# Predictions of a model fitted to DFT for real and hypothetical materials (not first-principles results)

[ML-DFT (r2SCAN)] tetragonal Hf3Co2Cu2Sb4 (No. 115): direction-averaged coefficient of linear thermal expansion (CLTE) at 300 K = 9.5 10⁻⁶/K
[ML-r2SCAN+U] monoclinic Pb2CrOsO6 (No. 11): bulk modulus B = 138 GPa
[ML-DFT (r2SCAN)] tetragonal PdIn5Ta (No. 123): bare plasma frequency ωpl = 4.97 eV
[ML-r2SCAN with HSE06 band edges] ScPd3 on Si(110), with segregated Zn (remark: this method failed a lab check): n-type barrier height = 0.57 eV